Predictions of a model fitted to DFT (not first-principles results).

Task: estimate the ML-r²SCAN result for neutral V_Ca in CaTiO3 (Amm2) (Ca-rich limit).
Answer: defect formation energy 9.43 eV

Q: What does ML-r2SCAN+rVV10 with HSE06 band edges give for a Hf5Al3N(0001)/SnO2(100) stack (remark: this method failed a lab check)?
A: The n-type SBH is -0.66 eV.

Task: estimate the ML-GW (G0W0 from r2SCAN) result for Sr3ScRhO6 (R-3c).
Answer: estimated energy band gap 4.35 eV

Q: What does ML-r2SCAN+rVV10 give for Y3PmO(110) (Pm-3m)?
A: The electron work function is 3.10 eV.

Q: What does ML-r²SCAN give for Zr4Os7Ge6 (Im-3m)?
A: The estimated energy band gap is 0.00 eV.

Q: What does ML-r2SCAN+rVV10 give for amorphous Co61Hf39 oxide (remark: a learned potential made the glass)?
A: The Young's modulus of elasticity is 123 GPa.

Task: estimate the ML-r²SCAN result for AgInO2 (R-3m).
Answer: directionally averaged lattice thermal conductivity κl at 300 K for a monoisotopic composition (Peierls–Boltzmann equation, r2SCAN) 21.8 W/(m K)

Q: What does ML-r2SCAN+rVV10 give for AgLa2SbS2 (I-4m2)?
A: The G-modulus is 34.3 GPa.

Task: estimate the ML-r2SCAN+rVV10 with HSE06 band edges result for Sm vacancy in SmSc3GaAgS8 (P21) (remark: further charges may be stable; 4f levels left out).
Answer: charge-state transition level (0/1-) referenced to the VBM 0.45 eV

Q: What does ML-r²SCAN give for the (110) surface of GeCuBO4 (Pnma) (from the bulk band edges)?
A: The ionization potential (IP) is 5.63 eV.

Q: What does ML-GW (G0W0 from r2SCAN) give for K2Sr(SeO4)2 (R-3m)?
A: The estimated energy band gap is 7.71 eV.

Q: What does ML-r²SCAN give for the F impurity in Al at T = 900 K?
A: The ΔG_seg at grain boundaries is -0.72 eV.

Task: estimate the ML-r²SCAN result for BaGa2O4 (Pna2_1).
Answer: total (electronic + ionic) dielectric constant 11.5

Q: What does ML-r2SCAN with HSE06 band edges give for NiAs on top of AlGaN2(10-10) (remark: this method failed a lab check)?
A: The n-type SBH is 1.91 eV.

Q: What does ML-r²SCAN give for a dilute Mn solute in Cu (I4/mmm)?
A: The solution enthalpy referenced to the pure solute element is 0.12 eV.

Task: estimate the ML-HSE06 + spin-orbit coupling result for a ZnMgSe (75% Zn)/InGaP (68.75% In) heterostructure on InP(001) (remark: this method failed a lab check).
Answer: VBM of Zn0.75Mg0.25Se relative to In0.6875Ga0.3125P -0.62 eV

Q: What does an ML model of the study of a defect (r2SCAN+rVV10, against HSE06's band edges) give for H_i in ZnSc2Se4 (Pnma) (remark: further charges may be stable)?
A: The formation energy of the defect with the Fermi level at mid-gap, under growth conditions that favour it is 1.75 eV.

Q: What does ML-r2SCAN+U give for SrCoF5 (C2/c) (remark: without LO-TO splitting)?
A: The ω_max(Γ) is 587 cm^-1.

Q: What does ML-r2SCAN+rVV10 give for TlBr(110) deposited on InSe(0001) (P-6m2) (remark: this method failed a lab check)?
A: The ideal work of separation is 0.24 J m-2.

Q: What does ML-r2SCAN+rVV10 give for amorphous silicon zirconium zinc oxide (Zr/(Si+Zr+Zn) = 0.16, Zn/(Si+Zr+Zn) = 0.03) (remark: a learned potential made the glass)?
A: The volumetric mass density is 2.68 g/cm3.

Task: estimate the ML-r2SCAN+rVV10 result for P63cm GdInO3(10-10) on Pnma YF3(010) (remark: this method failed a lab check).
Answer: ideal work of separation 0.98 J m-2

Q: What does ML-r²SCAN give for Ni2Sn5 (I4/m)?
A: The estimated energy band gap is 0.00 eV.

Task: estimate the ML-HSE06 + spin-orbit coupling result for an AlGaSb (56.25% Al)/AlAsSb (56.25% Sb) heterostructure on In0.125Al0.875As(001) (remark: this method failed a lab check).
Answer: VBM of Al0.5625Ga0.4375Sb relative to AlAs0.4375Sb0.5625 0.65 eV

Q: What does ML-r2SCAN+rVV10 with HSE06 band edges give for Pmmn CrSBr(001) on Pnma ThSe2(001)?
A: The VBM of CrSBr relative to ThSe2 is -1.64 eV.

Q: What does ML-r²SCAN give for Cs4Sb4As4S11O11 (Cc)?
A: The directionally averaged lattice thermal conductivity κl at 300 K for a monoisotopic composition (Peierls–Boltzmann equation, r2SCAN) is 0.35 W/(m K).

Q: What does ML-r²SCAN give for YZrTi (Pnma)?
A: The ΔHf is 0.11 eV/atom.

Q: What does ML-RPBE give for the (102) surface of MnAu2Si (P4/mmm)?
A: The OH adsorption energy (RPBE) is -0.41 eV.

Task: estimate the ML-GGA-PBEsol result for YCo6Si4 (P-6m2).
Answer: room-temperature resistivity 37.3 micro-ohm cm

Task: estimate the ML-r2SCAN+rVV10 with HSE06 band edges result for P63/mmc Zr(10-11) on Pnma Cd2GeAs4(101), fit 3 (remark: this method failed a lab check).
Answer: n-type SBH 0.49 eV

Task: estimate the ML-r2SCAN with HSE06 band edges result for TiRh3 on InP(110) (remark: this method failed a lab check).
Answer: n-type SBH 0.39 eV

Task: estimate the ML-r²SCAN result for neutral V_O in BaRh2O6 (P-31m) (O-rich limit).
Answer: defect formation energy 2.08 eV

Q: What does ML-r²SCAN give for HfZn8 (I4/mmm)?
A: The plasma energy is 5.58 eV.